Surrogate-model predictions

{"compound": "CuAu-I ordered InGaAs2", "system": "complex of a single W atom replacing Ga and Li at an interstitial site at nearest-neighbour separation, an ordered alloy", "method": "ML-estimated HSE06", "binding energy with pair and constituents neutral [eV]": -0.13}
{"compound": "wurtzite GaN", "space_group": "P63mc", "system": "W on the Ga sublattice directly beside Ge substituting for Ga", "method": "ML-predicted HSE06", "association energy for Ge_Ga(+1) + W_Ga(0) → Ge_Ga–W_Ga(+1) [eV]": 0.03}
{"compound": "ZnSe", "space_group": "F-43m", "system": "Br interstitial, q = +1, zinc-blende", "method": "estimated r2SCAN", "kinetic barrier to long-range diffusion [eV]": 0.54}
{"compound": "polar orthorhombic HfO2", "system": "complex of Mg on the Hf sublattice and a single F interstitial at nearest-neighbour separation", "method": "surrogate HSE06", "binding energy (positive if they attract) (Mg_Hf(-1) + F_i(0) → Mg_Hf–F_i(-1)) [eV]": 1.43}
{"compound": "silicon", "system": "extra Na atom between lattice sites directly beside the Pd-on-Si substitution", "method": "ML-HSE06", "binding energy (positive if they attract) (Pd_Si(0) + Na_i(+1) → Pd_Si–Na_i(+1)) [eV]": 0.24}
{"compound": "4H-SiC", "system": "Cl at a C site next to Re in place of one C atom", "method": "ML-HSE06", "binding energy (positive if they attract) (Cl_C(+3) + Re_C(+1) → Cl_C–Re_C(+4)) [eV]": -0.9}
{"compound": "zinc-blende GaAs", "space_group": "F-43m", "system": "Zr at a Ga site next to a missing As atom", "method": "estimated HSE06", "binding energy of the +2 complex [eV]": 0.19}
{"compound": "zinc-blende InP", "system": "+2 state of diffusing Cu interstitials", "method": "ML-estimated HSE06", "diffusion barrier [eV]": 0.6}
{"compound": "SiGe", "space_group": "F-43m", "system": "migration of interstitial Mn, ordered zinc-blende, charge +3", "method": "ML-estimated r2SCAN", "migration energy [eV]": 0.89}
{"compound": "molybdenite (MoS2)", "space_group": "P63/mmc", "system": "1NN complex of Sn substituting for Mo with a single Hf atom replacing Mo", "method": "surrogate HSE06", "remark": "shallow levels aren't counted", "-2/-3 level relative to the VBM [eV]": 1.18}
{"compound": "SiO2", "space_group": "P3221", "system": "vacancy-assisted N on O sites (with V_O) in the +3 charge state, α-quartz", "method": "ML-r2SCAN", "migration barrier [eV]": 3.3}
{"compound": "ZrO2", "system": "As(i) carrying total charge +5, tetragonal", "method": "ML-estimated r2SCAN", "migration energy [eV]": 2.66}